## Co₅BeB₂ (I4/mcm)
ML-r²SCAN results
E_form: -0.2 eV/atom

## Sr₄CuGe₂O₉ (P1)
ML-r2SCAN+U results
E_form: -2.6 eV/atom

## BaSrSc2Pd4 (P2/m)
ML-PBEsol results
E_form: -0.6 eV/atom

## Sr₁₃YNb₂Ag₃Ge₂ (Cmmm)
ML-r²SCAN results
E_form: -0.1 eV/atom